Surrogate-model predictions

ML-predicted r2SCAN meta-GGA run on 3C-SiC, Va_{C}-mediated S_{C} diffusion, q = -1 finished: migration barrier = 3.79 eV
estimated r2SCAN meta-GGA run on ZnSe (space group F-43m), S migration by the interstitial mechanism, zinc-blende, charge +1 finished: migration barrier = 0.79 eV